# Machine-learning estimates for materials that may not exist

compound  space group  case  theory  remark  result
monolayer MoSSe (S side down) supported on TaC(100)  -  -  ML-r²SCAN+rVV10 with HSE06 band edges  this method failed a lab check  n-type SBH 0.2 eV
amorphous Si51Se29Bi20 oxide  -  -  ML-r2SCAN  a learned potential made the glass  ε(0) 8
Si12Sb19Te20Se49 glass  -  -  ML-r²SCAN+D3  a learned potential made the glass  energy of formation per atom -0.2 eV/atom
HgBaICl  P4/nmm, tetragonal  H_i  an ML model of the study of a defect (r²SCAN+rVV10, against HSE06's band edges)  further charges may be stable  defect formation energy at mid-gap under the most favorable growth conditions 1.7 eV
70.9Ga2O3·29.1MgO glass  -  -  ML-r2SCAN  a learned potential made the glass  ε(0) 11
Mg2HfO4  P4122  -  ML-r2SCAN  -  electronic contribution to the dielectric constant from r2SCAN 3.3
Zr5Si2SbTeS  R-3m, rhombohedral  (10-17) slab  ML-r2SCAN  -  surface energy γ 1.1 J/m2
La6Ga3CuPt2  P-3m1  -  ML-r2SCAN  -  electrical resistivity at 300 K 122 μΩ cm
YZn(100) (Pm-3m) on top of Pt2Ge(10-10) (P-62m)  -  -  ML-r²SCAN+rVV10  this method failed a lab check  interfacial work of separation 4.1 J/m2
Hf2PO5  P21/c  N on O's site  ML-HSE06  further charges may be stable  (+/0) thermodynamic transition level above the valence band edge 0.4 eV
77.3SiO2·10.5Al2O3·12.2CaO glass  -  -  ML-r²SCAN+rVV10  a learned potential made the glass  ΔE_form -3.1 eV/atom
Pt5Pd2Ni5Cu2Mg2Y2  R3m, rhombohedral  -  ML-r2SCAN  -  bulk modulus B0 159 GPa
MgCd6Se2S5  P21/c  -  ML-r²SCAN+rVV10  -  predicted electronic band gap 1.6 eV
Sm4Na5C4O16F  I-4, tetragonal  -  ML-r2SCAN  -  me* 1.1 mₑ
interface between NiAl(110) and LiF(110)  -  -  ML-r²SCAN+rVV10  this method failed a lab check  interfacial work of separation 0.6 J/m2
ZnRaH4  Ama2, orthorhombic  -  ML-r2SCAN  -  predicted electronic band gap 3.4 eV
Au3Rb2Fr  P4/mmm, tetragonal  -  ML-r2SCAN  -  shear modulus 9 GPa
Ni4Ti9Zr3Ca3  Ima2, orthorhombic  -  ML-r2SCAN  -  plasma frequency ωp 1.7 eV
73.9B2O3·26.1SnO2 glass  -  -  ML-r²SCAN+rVV10  a learned potential made the glass  mass per unit volume 2.7 g/cm³
W3ScAc2LiO14  P-4m2, tetragonal  -  ML-r2SCAN  -  hole effective mass 4 mₑ
NiCe2O6  P4_2/mnm, tetragonal  -  ML-HSE06  -  formation enthalpy -2.4 eV/atom
Ca2SrBa3Se6  P1, triclinic  -  ML-HSE06  -  predicted electronic band gap 2.9 eV
ordered BaGa0.5Al1.5  Pmm2, orthorhombic  -  ML-r2SCAN  -  bulk modulus B0 39 GPa
Li(111) (Im-3m) on top of BiTi8O7(010) (Cmmm)  -  -  ML-r²SCAN+rVV10  this method failed a lab check  interfacial work of separation 1.6 J/m2